monoclinic Zr2SO(11-1) [C2/c, monoclinic] by ML-r2SCAN -> electron work function 3.2 eV
film of Tc(0001) on AlP(111)A by ML-r2SCAN+rVV10 with HSE06 band edges (remark: this method failed a lab check) -> n-type Schottky barrier height 0.7 eV
Cu(100)/monolayer ZrS3 junction by ML-r2SCAN+rVV10 with HSE06 band edges (remark: this method failed a lab check) -> n-type Schottky barrier height 0.2 eV
tetragonal GeSeS [P42/mnm, tetragonal] by ML-r2SCAN+rVV10 -> ΔHf -0.3 eV/atom